A fitted model's guesses for materials that may not exist (not simulated directly)

Q: What does ML-r2SCAN give for Tl₂Ge(ClO₃)₆ [R3̄, rhombohedral] (300 K)?
A: The tunnelling percent of conductivity is 33.1.

Q: What does ML-r²SCAN+rVV10 shifted to the HSE06 gap give for RbPbHgBr5 [C2/c]?
A: The refractive index at long wavelengths is 1.98.

Task: estimate the ML-r2SCAN result for Mg₈Ge₇P₁₆ [I4̄2d, tetragonal].
Answer: estimated least direct gap slope with log volume -0.87 eV

Q: What does ML-r2SCAN give for Ca₂Ti₃O₈ [C2/m, monoclinic]?
A: The zero point energy is 68.5 meV/atom.

Q: What does ML-r²SCAN + SOC give for Ba4Hf3TiO12 [Im-3m]?
A: The valence spin splitting is 0.00 meV.

Task: estimate the ML-r2SCAN result for Mg2Ni9O13 [Cm].
Answer: absorption of a small sphere in water (700 to 1350 nm) 9.1 μm²/μm³

Q: What does ML-r2SCAN give for neutral V_Nb in NbMnGe [P6̄2m, hexagonal] (Nb-rich limit)?
A: The unrelaxed formation energy is 2.68 eV.

Q: What does ML-r2SCAN give for CuCd₂(PO₄)₂ [P1̄, triclinic]?
A: The distance to the next valence band of its spin is 0.395 eV.